Surrogate-model predictions

Calculations on a nearest-neighbor pair of interstitial Li and Bi at a C site in β-SiC with ML-HSE06 yield an equilibrium binding energy at mid-gap of -0.06 eV.
With ML-predicted HSE06, we obtain for a complex of the Cl_N substitutional defect and substitutional In on the Ga site at nearest-neighbour separation in wurtzite GaN a binding energy (positive if they attract) (Cl_N(+2) + In_Ga(0) → Cl_N–In_Ga(+2)) of -0.05 eV.
With surrogate HSE06, we obtain for the nearest-neighbour pair of a single Mg atom replacing Al and one Li atom in place of a host Al atom in corundum (Al2O3) a binding energy with the Fermi level at the valence band's top of 0.31 eV.
With estimated HSE06, we obtain for S in place of one Si atom paired with a Sc_Si substitution in zinc-blende SiGe (an ordered alloy) a complex binding energy for total charge +1 of 0.71 eV.
With surrogate HSE06, we obtain for a complex of a Na_Ti substitution and interstitial Mn in rutile TiO2 (remark: shallow levels aren't counted) a -2/-3 level, VBM-referenced of 2.99 eV.
With ML-estimated r2SCAN, we obtain for the +4 state of Ti atom at an interstitial site in ZnO (wurtzite) a migration barrier of 1.46 eV.
With estimated HSE06, we obtain for Y on In's site next to a vacancy of Ga in In0.5Ga0.5As, with In and Ga in alternate (001) planes (the real alloy is mostly random) (remark: shallow levels aren't counted) a thermodynamic charge transition level (-1/-2) from the valence band of 0.34 eV.
With ML-estimated HSE06, we obtain for the W_i defect immediately neighbouring Ge on the W sublattice in 2H-WSe2 a binding energy of the pair in charge state 0 of 2.19 eV.
With ML-HSE06, we obtain for a Cr atom at an interstitial site next to interstitial O in o-HfO2 (Pca21) (remark: shallow levels aren't counted) a thermodynamic charge transition level (0/-1) from the valence band of 3.51 eV.
With estimated HSE06, we obtain for Be migration by the interstitial mechanism in YOF (R-3m) (rhombohedral, charge +2) a long-range migration barrier of 0.94 eV.
Calculations on a complex of a Lu_Ga substitution and a chromium interstitial in cubic GaP with surrogate HSE06 yield a reaction energy gain for Lu_Ga(0) + Cr_i(+2) → Lu_Ga–Cr_i(+2) of 0.27 eV.
Calculations on Zr on the La sublattice with the F-on-O substitution as its nearest neighbour in rhombohedral LaAlO3 with estimated HSE06 yield an energy released by the reaction F_O(+1) + Zr_La(0) + e⁻ → F_O–Zr_La(0) of 0.17 eV.
Calculations on a Ta atom occupying a Hf site paired with a Fe interstitial in HfZrO4 (Pc) (an ordered alloy) with estimated HSE06 yield a binding energy of the complex formed via Ta_Hf(+1) + Fe_i(+3) → Ta_Hf–Fe_i(+4) of -0.35 eV.
With surrogate HSE06, we obtain for a complex of substitutional As on the Ge sublattice and a Cu atom at an interstitial site in tetragonal GeO2 a binding energy when E_F lies at mid-gap of -0.2 eV.
With estimated HSE06, we obtain for the nearest-neighbour pair of a single Co interstitial and one H atom in an interstitial position in monoclinic ZrO2 a binding energy for Co_i(-1) + H_i(-1) → Co_i–H_i(-2) of 0.21 eV.
With ML-HSE06, we obtain for interstitial cobalt beside beryllium in place of one hafnium atom in HfSiO4 (I41/amd) a fixed-charge binding energy (q = -1) of 1.98 eV.